Estimated by a model fitted to DFT

zinc-blende CdTe, +1 state of interstitial Y by ML-estimated r2SCAN -> rate-limiting migration barrier 1.03 eV
HfSiO4 (space group I41/amd), diffusing S interstitials with charge 0, zircon-type by ML-estimated r2SCAN -> activation energy for migration 0.51 eV